Predictions of a model fitted to DFT

ML-TASK gives trigonal Nb2Ca4O9 (P-3c1) an estimated bandgap energy of 5.2 eV. ML-HSE06 + SOC gives In0.25Al0.0625Ga0.6875As/Al0.75Ga0.25As0.6875Sb0.3125 on AlAs0.875Sb0.125(001) (remark: this method failed a lab check) a barrier height for electrons going from the first layer to the second layer of 0.5 eV. ML-r²SCAN gives a neutral missing O atom (V_{O}) in tetragonal IrNiO3 (I4/mcm) (O-rich) an energy of formation of 3.1 eV. ML-r²SCAN gives non-crystalline Ba0.31Hf0.29Si0.21Zr0.19O0.566N0.75 (remark: a learned potential made the glass) a low-frequency dielectric constant of 17. ML-r²SCAN+rVV10 gives bilayer TiTe5 (remark: this method failed a lab check) a separation work of 0.29 J m⁻². ML-HSE predicts that trigonal LaGeSbO6 (P312) has a heat of formation of -2.2 eV atom⁻¹. ML-r²SCAN gives monoclinic Cu4W11 (P2/m) an estimated bandgap energy of 0.0 eV. ML-r²SCAN+rVV10 gives Cr(110) on top of Pd2Si(11−21) (Fe2P type) (remark: this method failed a lab check) a work of interfacial separation per unit area of 3.7 J m⁻². ML-r²SCAN+rVV10 predicts that trigonal Cu2LaNaSb2 (P-3m1) has a K_0 of 58 GPa. ML-r²SCAN+rVV10 gives non-crystalline Sb51Si15Te34 (remark: a learned potential made the glass) a formation energy E_f of 0.1 eV atom⁻¹. ML-r²SCAN predicts that tetragonal SnPt9Mg2 (P4/mmm) has a Drude plasma frequency of 4.4 eV. ML-r²SCAN+rVV10 predicts that monolayer SnS on Pd(100) has a work of separation without relaxation of 2.5 J m⁻².